Approximate values from a learned model.

## PbHf₀.₂₅Ti₀.₇₅O₃/LaAl₀.₂₅Sc₀.₇₅O₃ interface grown on BiAl₀.₂₅Sc₀.₇₅O₃(001)
an ML model of a dielectric-dependent hybrid with spin–orbit coupling results
remark: this method failed a lab check
band offset CBM(LaAl$_{0.25}$Sc$_{0.75}$O$_{3}$) − CBM(PbHf$_{0.25}$Ti$_{0.75}$O$_{3}$): 2.83 eV

## BaHf$_{0.75}$Ti$_{0.25}$O$_{3}$–KTaO$_{3}$ heterointerface, strained to LaScO$_{3}$ (001)
an ML model of a dielectric-dependent hybrid with spin–orbit coupling results
remark: this method failed a lab check
band offset CBM(KTaO$_{3}$) − CBM(BaHf$_{0.75}$Ti$_{0.25}$O$_{3}$): -0.69 eV

## La0.5Bi0.5ScO3/Ba0.5Pb0.5TiO3 on PbTiO3(001)
an ML model of a dielectric-dependent hybrid with spin–orbit coupling results
remark: this method failed a lab check
band offset CBM(Ba$_{0.5}$Pb$_{0.5}$TiO$_{3}$) − CBM(La$_{0.5}$Bi$_{0.5}$ScO$_{3}$): -1.34 eV

## β-(Al$_{0.375}$Ga$_{0.625}$)$_{2}$O$_{3}$–β-AlGaO$_{3}$ heterointerface, strained to β-Ga$_{2}$O$_{3}$ (010)
an ML model of a dielectric-dependent hybrid with spin–orbit coupling results
remark: this method failed a lab check
band offset CBM(β-AlGaO$_{3}$) − CBM(β-Al$_{0.75}$Ga$_{1.25}$O$_{3}$): 0.31 eV